Surrogate-model predictions

| crystal | symmetry | case | functional | formation energy of a pair of neighbouring anti-site defects [eV] |
|---|---|---|---|---|
| Y2CoGa3 | Cm | pair of Y_Co and Co_Y antisite defects, charge: 0 | ML-r2SCAN | 2.38 |
| Y2MnBBi | Cmce | pair of Bi_B and B_Bi antisite defects, charge: 0 | ML-r2SCAN | 3.66 |